Machine-learning estimates for real and hypothetical materials:

With ML-DFT-r2SCAN, we obtain for LaCaCu3 [Cmcm] a formation energy of -0.12 eV/atom.

Calculations on the monoclinic As₂Te₃(100)/hexagonal ZnO(112̄0) interface with ML-r2SCAN+rVV10 (remark: this method failed a lab check) yield an ideal work of separation of 0.43 J m⁻².

With ML-DFT-r2SCAN, we obtain for LaMgAgNi₂ [Imm2] an unscreened plasma frequency of 4.16 eV.

Calculations on β-Sc0.25Ga1.75O3/β-Ga2O3 on β-Ga2O3(−201) with an ML model of a dielectric-dependent hybrid with spin–orbit coupling (remark: this method failed a lab check) yield a conduction-band edge of β-Ga₂O₃ above that of β-Sc₀.₂₅Ga₁.₇₅O₃ of -0.24 eV.

With ML-r2SCAN with HSE06 band edges, we obtain for an YSn₃ contact to CdSe(0001) (remark: this method failed a lab check) an electron Schottky barrier of -0.38 eV.

With ML-DFT-r2SCAN, we obtain for CsGdS₂O₈ [P2₁/m] a hole eff. mass of 12.9 m₀.

Calculations on MgCo₆Si₂ [P4/mmm] with ML-DFT-r2SCAN yield an estimated VBM–CBM gap of 0.00 eV.

Calculations on amorphous Ge21As13Si10Ga56 with ML-r2SCAN+D3 (remark: a learned potential made the glass) yield a formation energy E_f of -0.35 eV/atom.